At the ML-r2SCAN+rVV10 level, SrCaMg6Te8 in P63/mmc shows a shear modulus of 20.2 GPa.
At the ML-r2SCAN level, CaHg2TeO6(01-12) surface in No. 148 shows a surface energy of 0.86 J/m².
At the ML-r2SCAN level, the interface between largely disordered BeTi and Al2O3, with 7 O/nm² at the interface (remark: a learned potential made the glass; this method failed a lab check) shows an effective work function of 3.69 eV.
At the ML-HSE06 level, F substituting for O in Tl4Ru2OCl10 in No. 139 (remark: further charges may be stable) shows a transition level above valence band (0/-1) of 1.59 eV.
According to ML-r2SCAN, crystalline W3TaN4 on amorphous HfO2 (remark: a learned potential made the glass) has a unrelaxed work of separation of 1.36 J/m².
According to ML-DD-RSH-CAM, K substituting for Sr in SrBi2O4 in No. 12 (remark: further charges may be stable) has a transition level above valence band (+1/0) of 0.58 eV.
According to ML-r2SCAN+rVV10 with HSE06 band edges, orthorhombic InGaN2(110) [wurtzite (10-10)] on top of trigonal MgI2(0001) has a valence offset (film less substrate) of 1.34 eV.
According to ML-r2SCAN+rVV10, P8Li12O4S in No. 4 has a formation energy of -1.33 eV per atom.
At the ML-r2SCAN level, BaSnP(212) surface in No. 129 shows a work function of 3.14 eV.
At the ML-r2SCAN+rVV10 with HSE06 band edges level, rhombohedral ZnGeO3(0001) on top of cubic MgO(100) shows a valence offset (film less substrate) of -0.81 eV.
According to ML-r2SCAN+rVV10, Cd2SnSiAs4 in No. 82 (remark: without LO-TO splitting) has a highest zone-center phonon frequency of 383 cm⁻¹.
At the ML-r2SCAN level, Al2Zn4Te3As2Se in No. 5 (absolute temperature 300 K) shows an isotopically pure lattice thermal conductivity of 10.9 W/(m K).
At the ML-r2SCAN+rVV10 level, LiWAsO6 in No. 2 shows a mean lattice thermal conductivity with one isotope of each element at 300 K by the Boltzmann equation in r2SCAN of 4.9 W/(m K).
At the ML-r2SCAN+rVV10 level, Cs3(SH)S in No. 14 shows a shear modulus of 5.4 GPa.
At the ML-HSE06 level, La3Ta2N5O2(001) surface in No. 139 (from the bulk band edges) shows an ionization potential of 3.67 eV.
At the ML-r2SCAN+rVV10 level, a-In2O3-SnO2-Ga2O3 (42.9 mol% In2O3 and 7.5 mol% Ga2O3, balance SnO2) (remark: a learned potential made the glass) shows a Young's modulus of 115 GPa.
According to ML-r2SCAN, CaSc4Ag5 in No. 123 has a predicted band gap of 0.00 eV.
At the ML-r2SCAN level, Cs3Au2Br in No. 123 shows a formation energy of -0.90 eV per atom.
At the ML-r2SCAN+rVV10 with HSE06 band edges level, the Be(0001)/BaWO4(001) interface shows an electron barrier of 2.22 eV.
At the ML-r2SCAN level, Y2Al3Ga4Ni8Ir3 in P-3m1 shows a shear modulus of 70 GPa.
According to ML-r2SCAN+rVV10, Ba3B2Se6 in No. 15 (absolute temperature 300 K) has an isotopically pure lattice thermal conductivity of 0.96 W/(m K).
According to ML-r2SCAN, the interface between CrMn and HfO2 (remark: a learned potential made the glass; this method failed a lab check) has an effective work function of 3.99 eV.
According to ML-r2SCAN+U and HSE06, TlFeO(CO3) in Pnma has a static dielectric constant of 15.9.
According to ML-r2SCAN, MgInGaS4 in I-4 (temperature: 300) has a mean lattice thermal conductivity with one isotope of each element at 300 K by the Boltzmann equation in r2SCAN of 8.2 W/(m K).